Read every value below as a machine-learned estimate of what the stated method would give, not as a calculation or measurement. Some random noise has been added.

For one Al atom in an interstitial position added to a vacant site bordered by four S in substitutional positions in Si (remark: all defects neutral), the interstitial trapping energy at the ML-HSE06 level of theory is 0.92 eV.
Within ML-HSE06, the interstitial trapping energy for the dopant-decorated vacancy Bi2V in germanium with the B_i defect attached (remark: all defects neutral) comes to 3.50 eV.
System: the nearest-neighbour pair of the H interstitial and Mo at an interstitial site in zinc-blende InP (remark: all defects neutral); functional: ML-HSE06; pair binding energy: 1.8 eV.
When Ca substituting for W as a nearest neighbour of N occupying one S site in monolayer WS2 is treated with ML-HSE06, the pair binding energy (energy of the isolated neutral defects minus that of the neutral pair) is about 0.72 eV.
The ML-HSE06 functional places the neutral-interstitial binding energy for Hf at an interstitial site added to a dopant-vacancy complex of composition Se4V in silicon at 1.27 eV.
This section concerns the amorphous Y2O3/Si(001) interface with the P_Si substitutional defect (remark: an idealized interface; a learned potential made the glass), whose best-site segregation energy (interface minus semiconductor interior) in ML-r2SCAN is -0.7 eV.
